Output of a DFT surrogate for known or invented materials (not calculations):

Ca<sub>2</sub>CoRhSn<sub>4</sub> [Amm2] by ML-r²SCAN -> perceptual lightness L* 74.0
La<sub>2</sub>Mg<sub>2</sub>N [C2/c] by ML-r²SCAN -> perceptual lightness L* 77.9
Sr<sub>2</sub>IrPtIn<sub>4</sub> [Amm2] by ML-r²SCAN -> perceptual lightness L* 75.5
Y<sub>2</sub>PdAg<sub>6</sub> [C2/m] by ML-r²SCAN -> perceptual lightness L* 76.6